Machine-learning estimates, not calculations

compound; functional; remark; ideal work of separation (W_sep) [J m-2]
delafossite PtCoO2 (0001)/orthorhombic Ca2Sn (100) interface; estimated r2SCAN+rVV10; this method failed a lab check: work of separation; 4.02
pyrite-type PdSb2 (111)/hexagonal FeSn (10-10) interface; estimated r2SCAN+rVV10; -; 1.8